Estimates, from a fitted model

Columns: ML-estimated band-gap energy [eV]; ML-estimated melting point T_m [K]; ML-estimated Youngs modulus [gigapascals]; ML-estimated Debye temperature [K]; ML-estimated atomic volume [Å³ per atom]
La3BrO4 (Cmcm) 5.23 2200 101 310 19.03
Cd1.85O0.15Si 0.67 870 74 240 20.8
C4H19Ag19Hg7N4Se19 1.79 660 24.7 150 18.23
Ca2MnO2Cu2Se2 1.83 1500 92 270 15.90
Y(CuO)3 2.30 1500 83 320 12.85
Ba4CeAgSe6 1.99 1700 58 200 31.2
Ga0.35In0.65Sb 0.29 820 62 220 32.1
Cs2SnBr4.92I1.08 2.29 790 15.0 110 37.6
As6Cu14Br11 1.62 760 40.3 190 21.5
K2InAgBr6 2.59 720 22.0 140 32.0
Rb6VWSe8 1.50 960 20.0 140 33.9
BaLu2O4 4.98 2400 170 360 15.05
Sr0.01Ca0.99GeO3 4.51 1800 275 690 10.49
Cs3AsSe3O 2.08 810 15.6 120 36.2
Sm2CdSe4 1.82 1600 52 190 28.6
Mg0.4Ni1.6GeO4 3.86 2000 212 590 10.03